ML-DFT-r2SCAN gives Sn3PdSr (P21/m, #11) a reflectance (450 nm) of 57 %.
ML-DFT-r2SCAN predicts that Ca2Co2Sn (Immm) has a reflectance (450 nm) of 49 %.
ML-DFT-r2SCAN gives Rh3PdCa2Sb4 (P-4m2, #115) a reflectance (450 nm) of 33 %.
ML-DFT-r2SCAN gives AlLaCa2S4 (P2/m, #10) a reflectance (450 nm) of 16 %.
ML-DFT-r2SCAN gives WRh6Co2Zn4Sc14 (P1, #1) a reflectance (450 nm) of 42 %.
ML-r²SCAN+rVV10 predicts that IrRhBa2 (R3m, #160) has a reflectance (450 nm) of 44 %.
ML-DFT-r2SCAN predicts that Hf4AlSe2O (P-6m2) has a reflectance (450 nm) of 47 %.
ML-DFT-r2SCAN gives Pd4La3As4 (Immm, #71) a reflectance (450 nm) of 41 %.
ML-DFT-r2SCAN gives NbGa11CoSn3 (I-4m2) a reflectance (450 nm) of 68 %.
ML-DFT-r2SCAN predicts that Cu2IrY2 (C2/m, #12) has a reflectance (450 nm) of 51 %.
ML-DFT-r2SCAN gives CrSiSe (I4/mmm, #139) a reflectance (450 nm) of 43 %.
ML-DFT-r2SCAN gives Au6Ir6CoZr5Cs5 (Immm, #71) a reflectance (450 nm) of 44 %.
ML-DFT-r2SCAN gives Y2RhZn2 (C2/m) a reflectance (450 nm) of 51 %.
ML-DFT-r2SCAN predicts that In3Gd5 (P4/ncc, #130) has a reflectance (450 nm) of 43 %.
ML-DFT-r2SCAN gives Ag2SrSiP (I4mm, #107) a reflectance (450 nm) of 40 %.
ML-DFT-r2SCAN predicts that Zn3PdSr (Cmcm) has a reflectance (450 nm) of 62 %.